Compound; Symmetry; Case; Functional; Result
(01-12) rhombohedral BaAl2O(BO3)2 surface; R32; from the bulk band edges; ML-hybrid DFT (HSE06); valence band maximum below the vacuum level 7.62 eV
In4Co6Sn2Te10Se3; P2/m; Te migration by the vacancy mechanism, path: the easiest; ML-r2SCAN on a learned potential's paths; migration energy barrier 1.50 eV
(110) monoclinic La2TiNbS3N3 surface; P2_1; -; ML-DFT (r2SCAN); valence band maximum below the vacuum level 5.62 eV
Zn3InPt6O12; P4/mmm; -; ML-DFT (r2SCAN); free-carrier plasma frequency 2.64 eV